Crystal, Functional, Remark, Result
amorphous Si62Al24Y14 oxide, ML-DFT-r2SCAN, a learned potential made the glass, predicted energy gap including band tails 4.69 eV
cubic double perovskite strontium zinc tungstate, ML-DFT-r2SCAN, -, electron effective mass m* 1.93 m_e